Estimates, from a fitted model

Columns: ML-estimated band gap [eV]; ML-estimated linear thermal expansion coefficient [×10⁻⁶ K⁻¹]; ML-estimated highest zone-centre phonon frequency [cm⁻¹]; ML-estimated enthalpy of formation [eV atom⁻¹]
GeTe0.16S1.84: 2.74 11 451 -0.41
Rb2Pd0.95Hg0.05Se8: 1.52 28 284 -0.50
Cs2AgBiBr5.51I0.49: 2.21 26 177 -1.23
RbYO2: 5.58 13 472 -3.03
Be0.14Mg0.86O: 7.69 11 657 -3.10
Tl3Pr0.05B0.95Se3: 1.43 20 639 -0.35
Ba3 Na1 O6 Sb1: 3.89 15 665 -2.59
Ga2Bi3S7I: 1.62 14 366 -0.54
IrBr3O6 (R-3c): 1.68 26 883 -0.33
Co0.12Mg1.88MoSO7 (P21): 3.57 12 1145 -2.21
Ag3 As2 Ga1 O8: 2.70 11 918 -1.22
F2 H2 Mo1 O3: 4.10 26 2566 -1.77
Bi1 O2 Tl1: 2.11 16 498 -1.04
Mn0.25Zn0.75SiN2: 3.96 3.8 967 -1.01
Ba2Sr5Sb5F: 0.76 17 201 -1.48
H3GdSi2O7 (P63/mcm): 7.00 9 2300 -2.59
Cs0.24K3.76Nb2S11: 2.29 32 504 -1.04
Be0.96Mg0.04Te: 2.88 7.7 507 -0.50
CsMo2.94Cr0.06Br3Cl4: 2.21 30 397 -1.18
Cs0.96Na0.04SmGeSe4: 2.25 18 293 -1.33
As1 Se2 (C2/m): 1.36 20 297 -0.11
Al1 In1 O3: 4.30 6.6 725 -2.68
Mg0.3Ca0.7O: 6.79 12 483 -3.22
Cs0.85Rb0.15Te2O6: 1.34 12 776 -1.34